| Compound | Space group | Theory | Result |
|---|---|---|---|
| monoclinic ordered In0.125Al0.875N | Cm, #8 | ML-DFT (r2SCAN) | electronic permittivity 4.5 |
| cubic zinc ferrite | Fd-3m, #227 | ML-hybrid DFT (HSE06) | electronic permittivity 4.8 |
| orthorhombic CoSn2O5 | Cmcm, #63 | ML-hybrid DFT (HSE06) | electronic permittivity 3.8 |
| tetragonal Ga2TeSe2 | I41md, #109 | ML-DFT (r2SCAN) | electronic permittivity by r2SCAN 6.4 |
| monoclinic Sr2InIrSe6 | C2/m, #12 | ML-PBEsol+U | electronic permittivity 14 |
| rhombohedral Cd2Ga12NiO21 | R3, #146 | ML-DFT (r2SCAN) | electronic permittivity 4.2 |
| InCuNiF6 | P3 | ML-hybrid DFT (HSE06) | electronic permittivity 2.9 |
| monoclinic NiSbS3 | C2/m, #12 | ML-DFT (r2SCAN) | electronic permittivity 15 |